Machine-learning estimates, not calculations

4H-SiC, interstitial nickel atom neighboring an interstitial vanadium atom / surrogate HSE06 / binding energy of the complex (energy released on pairing) for (Ni_i-vanadium_i)²⁺ formed from Ni_i⁰ + vanadium_i²⁺: 0.72 eV